Ti0.99V0.01GeO4 is described by an ML-estimated band gap of 2.88 electron volts. Tl$_2$PdBr$_4$ is described by an ML-estimated band gap of 1.66 electron volts. Ba$_3$Y$_4$O$_9$ is described by an ML-estimated band gap of 5.08 electron volts. In$_{1.99}$Mo$_{0.01}$O$_3$ is described by an ML-estimated band gap of 3.10 electron volts. promethium(III) sulfide (Pm$_2$S$_3$) is described by an ML-estimated band gap of 2.57 electron volts. Rb$_2$Zn$_3$Te$_4$ is described by an ML-estimated band gap of 2.78 electron volts. DyBSe$_3$ (Pna2$_1$, #33) is described by an ML-estimated band gap of 2.02 electron volts. MgTa2V2O11 is described by an ML-estimated band gap of 2.94 electron volts. Cu3As0.7Ge0.3S4 is described by an ML-estimated band gap of 1.30 electron volts. Bi3Se2BrO11 is described by an ML-estimated band gap of 3.21 electron volts.